A fitted model's guesses for materials that may not exist (not simulated directly)

We ran ML-HSE06 hybrid DFT on Si28.4Al5.8Y4.2O41.3N20.3 glass (remark: a learned potential made the glass) and found that its predicted bandgap energy with band tails included is 4.59 eV.
We ran ML-r2SCAN meta-GGA on the (1 1 2) surface of RhZr2As [P21/m, No. 11] and found that its WF is 3.91 eV.
When H solute in Co at 600 K is calculated with ML-r2SCAN meta-GGA, the free energy change per solute atom on segregation from the bulk to grain boundaries is -0.22 eV.
We ran ML-r²SCAN+rVV10 with HSE06 band edges on I41/a ZrGeO4(001) on I41/amd HfSiO4(110), fit 2 and found that its valence band offset ΔE_v (positive if lower in HfSiO4) is 0.15 eV.
We ran ML-r2SCAN meta-GGA on a neutral Al vacancy in Ti3AlS6 [P-1, No. 2] (under aluminum-rich conditions) and found that its formation energy is 1.59 eV.
We ran ML-HSE06 with spin–orbit coupling on In0.5625Al0.4375As/AlSb on InP(001) (remark: this method failed a lab check) and found that its conduction band offset ΔE_c (positive if lower in In0.5625Al0.4375As) is 0.46 eV.
When the scheelite ZrGeO4(112)/hexagonal SrIn2P2(0001) heterojunction is calculated with ML-r²SCAN+rVV10 with HSE06 band edges, the valence band offset ΔE_v (positive if lower in SrIn2P2) is -3.66 eV.
We ran ML-r²SCAN+U on BaTeP2O8 [Pnma, No. 62] and found that its ΔE_f is -2.41 eV atom⁻¹.
When La12Ba3Si11O43 [P63, No. 173] is calculated with ML-r2SCAN meta-GGA (remark: without LO-TO splitting), the ω_max(Γ) is 1044 cm⁻¹.
We ran ML-r²SCAN+rVV10 with HSE06 band edges on the tetragonal ZnP2(001)/monoclinic Al2O3(100) heterojunction and found that its valence band offset ΔE_v (positive if lower in Al2O3) is 2.91 eV.
When Mn and Pt on each other's sites in Mn2Sn3Pt2O6 [R-3m] (charge: 0) is calculated with ML-r²SCAN+U, the formation energy of a close antisite pair is 1.91 eV.
We ran ML-r²SCAN+rVV10 on Al29.2Si13.7O28.5N28.5 glass (remark: a learned potential made the glass) and found that its mass density ρ_m is 3.04 g/cc.
We ran ML-r2SCAN meta-GGA on Al-Nb-O glass (cation ratio Al:Nb = 51:49) (remark: a learned potential made the glass) and found that its static relative permittivity is 14.5.
When Ba0.5Pb0.5Hf0.25Ti0.75O3/Ba0.5Pb0.5TiO3 on Ca0.5Pb0.5HfO3(001) is calculated with an ML model of a dielectric-dependent hybrid with spin–orbit coupling (remark: this method failed a lab check), the valence band offset ΔE_v (positive if lower in Ba0.5Pb0.5TiO3) is -0.18 eV.
When the (1 1 6) surface of Ni10Cu3Sr5O22 [I4/mmm, No. 139] is calculated with ML-r2SCAN meta-GGA, the surface energy γ is 1.24 J/m^2.
We ran ML-r2SCAN meta-GGA on the (1 1 0) surface of CdRb2F4 [I4/mmm, No. 139] and found that its surface energy γ is 0.33 J/m^2.
When the Te_Sn + Sn_Te antisite pair in Sn3SrTe4 [P4/mmm, No. 123] (charge: 0) is calculated with ML-r2SCAN meta-GGA, the formation energy of a close antisite pair is 1.81 eV.
We ran ML-HSE06 hybrid DFT on TiRb2Ge3O9 [P63/m, No. 176] and found that its predicted electronic band gap is 4.99 eV.
When SrCuVO5H [C2221, No. 20] is calculated with ML-r2SCAN meta-GGA, the bulk modulus B is 90 GPa.
When the hexagonal GaS(0001)/hexagonal InGaO3(0001) heterojunction is calculated with ML-r²SCAN+rVV10 with HSE06 band edges, the valence band offset ΔE_v (positive if lower in InGaO3) is 1.89 eV.
When the (1 0 4) surface of ZnLaO [P4/nmm, No. 129] is calculated with an ML model of the study of adsorption in HSE06+D4 (starting from r²SCAN's structures), the E_ads of CO (HSE06+D4) is -0.92 eV.
When GdInO3 [R-3] is calculated with ML-DD-RSH-CAM with spin-orbit coupling, the predicted electronic band gap is 5.48 eV.
We ran ML-r²SCAN+rVV10 on a film of orthorhombic MgTi2O5(001) on hexagonal Tc(10-10) (remark: this method failed a lab check) and found that its work of separation per unit area is 1.99 J/m^2.
When Ni2RhSr6 [P21/c, No. 14] is calculated with ML-r2SCAN meta-GGA, the ħω_p is 1.81 eV.